## (112) Sc2Ge5 surface (P-4m2)
ML-r2SCAN meta-GGA results
γ_surf: 0.91 J/m2

## Sr3Sb2Te2S4 (Cm)
ML-HSE06 hybrid DFT results
predicted bandgap energy: 1.16 eV

## monoclinic Ta6S (001)/cubic YSe (100) interface
ML-r²SCAN+rVV10 results
remark: this method failed a lab check
interface separation energy: 2.06 J/m2

## amorphous Al0.7Hf0.3O1.2N0.3 on Ga2AsSb
ML-r²SCAN with hybrid band edges results
remark: a learned potential made the glass; this method failed a lab check
electron barrier height: 2.38 eV

## Na8Th3Pt4S13O (C2/m)
ML-HSE06 hybrid DFT results
predicted bandgap energy: 1.46 eV

## Ba3AsN (P63/mmc), neutral N vacancy, N-rich
ML-r2SCAN meta-GGA results
E_f: 2.43 eV

## Mg2Zr3InNi2Al (Amm2)
ML-r2SCAN meta-GGA results
E_f: -0.36 eV atom⁻¹

## N-ended Ti3AlN (001) (antiperovskite structure) with a CuAu (101) overlayer
ML-r²SCAN+rVV10 results
remark: this method failed a lab check
work of interfacial separation per unit area: 2.64 J/m2

## Rb4Tl2Sn3Cl9F3 (R3m)
ML-r²SCAN+rVV10 results
effective mass of electrons: 0.70 m₀

## TaN (100) contact to monolayer TiS3
ML-r²SCAN+rVV10 results
unrelaxed work of adhesion: 3.84 J/m2

## P-6m2 WN(10-10) on Fm-3m LiBr(100)
ML-r²SCAN+rVV10 with HSE06 band edges results
remark: this method failed a lab check
n-SBH: 4.25 eV

## (10-1) Sr2HfGa6Pd4PtAu7 surface (C2)
ML-r2SCAN meta-GGA results
γ_surf: 1.01 J/m2